crystal & space group & system & theory & remark & result \\
\hline
ZrRh$_4$Si$_2$(110) surface & P4$_2$/mnm & - & ML-r²SCAN & - & adsorption energy of CO by r2SCAN -2.2 eV \\
SiSe$_2$(100) (Ibam) covered by Cd(0001) (P6$_3$/mmc) & - & - & ML-r2SCAN+rVV10 with HSE06 band edges & this method failed a lab check & electron barrier 0.3 eV \\
MnTe$_2$O$_5$ & Pbcn & at 300 K & ML-r2SCAN+U & - & isotopically pure lattice thermal conductivity 1.8 W/(m K) \\
TlMnYbF6 & Aem2 & - & ML-r2SCAN+U & - & mean electron mass 27 electron masses \\
glassy W$_{55}$B$_{31}$Si$_9$Ta$_5$ & - & - & ML-r²SCAN & a learned potential made the glass & formation energy 0.0 eV/atom \\
interface of Al$_x$Ga$_{1-x}$N (x = 0.75) with In$_x$Ga$_{1-x}$N (x = 0.375) on ZnO(0001) & - & - & ML-HSE06+SOC & this method failed a lab check & hole barrier from the first layer into the second -0.7 eV \\
RbSrSnNbS$_6$ & P4/nmm & - & ML-r²SCAN & - & electronic permittivity by r2SCAN 7.0 \\
Co(0001)/LaInO$_3$(010) interface & - & - & ML-r2SCAN+rVV10 with HSE06 band edges & - & electron barrier 1.8 eV \\
Ni$_2$N & P$\bar{3}$m1 & - & ML-r2SCAN+rVV10 & - & bulk modulus 234 GPa \\
bcc Ta & - & Sn at infinite dilution & ML-r²SCAN & - & heat of solution from its element -0.4 eV \\
PbI$_2$ monolayer contacted by PdTe$_2$ & - & - & ML-r2SCAN+rVV10 & - & unrelaxed work of separation 0.2 J/m² \\
NASICON-type MgTi$_4$(PO$_4$)$_6$ & - & at 300 K & ML-r²SCAN & - & isotopically pure lattice thermal conductivity 2.4 W/(m K) \\
NPtZnGe$_2$ & I$\bar{4}$m2 & - & ML-r²SCAN & - & energy of formation -0.2 eV per atom \\
Rb$_3$BaMg$_2$Bi$_3$ & P$\bar{1}$ & - & ML-r²SCAN & - & shear modulus 10 GPa \\
Sr$_3$Si$_4$P$_6$(10$\bar{1}$) surface & P2$_1$/m & - & ML-r²SCAN & - & surface energy 0.6 J/m² \\
Al3Sc(111) on ZrO2(001) (baddeleyite structure) & - & - & ML-r2SCAN+rVV10 & this method failed a lab check & work of separation 1.5 J/m² \\